Output of a DFT surrogate (not calculations)

(0001) K5Nb4Se8 surface (space group R3m, no. 160) | ML-r2SCAN+rVV10 | vacuum work function: 2.59 eV
Ba2GaRh3 (space group R-3m), (0001) surface | ML-r2SCAN | vacuum work function: 2.05 eV
(101) Ni5AlSb surface (space group P4/mmm, no. 123) | ML-LDA | vacuum work function: 4.65 eV
(11-23) Li3Zr16Zn29 surface (space group R32, no. 155) | ML-r2SCAN | vacuum work function: 3.85 eV